Calculated results with some random noise added

| Formula | Space group | Case | Functional | Remark | Result |
|---|---|---|---|---|---|
| wurtzite GaN | P63mc | complex of C replacing a N atom and interstitial F | approximate HSE06 | C_N–F_i can rearrange into a lower defect | 0/-2 thermodynamic level (from VBM) 2 eV |
| HfO2 | - | Fe interstitial carrying total charge 0, monoclinic, unpaired electrons: 2 | approximate r2SCAN | - | diffusion barrier (within the (1 0 0) plane) 2.3 eV |
| silicon | - | complex of S at a site normally held by Si and one Ni atom in an interstitial position at nearest-neighbour separation | approximate HSE06 | S_Si–Ni_i(-1) has rearranged away from the named sites; S_Si–Ni_i(-2) has rearranged away from the named sites; at or just beyond a band edge in HSE06 | transition level for -1/-2 relative to the VBM 1.45 eV |
| α-Al2O3 | - | Hf occupying one Al site immediately neighbouring the Ge_Al substitutional defect | approximate HSE06 | - | transition level above valence band (+2/0) 4.47 eV |
| 4H-SiC | - | nearest-neighbor pair of a F_C substitution and a C atom occupying a Si site | approximate HSE06 | - | association energy for C_Si(0) + F_C(+2) → C_Si–F_C(+2) 2.07 eV |
| α-quartz SiO2 | - | Ga_Si-Zr_Si pair | approximate HSE06 | - | binding energy of the complex formed via Ga_Si(-1) + Zr_Si(0) → Ga_Si–Zr_Si(-1) -0.27 eV |
| zinc-blende GaAs | F-43m | single Mg atom replacing Ga in the first coordination shell of a vacancy on the As sublattice | approximate HSE06 | - | location of ε(-1/-2) above the valence band edge 1.24 eV |
| HfZrO4 | Pc | one La atom in place of a host Hf atom next to substitutional F on the O site, an ordered alloy | approximate HSE06 | - | 0/-1 charge-state transition energy above the VBM 5.39 eV |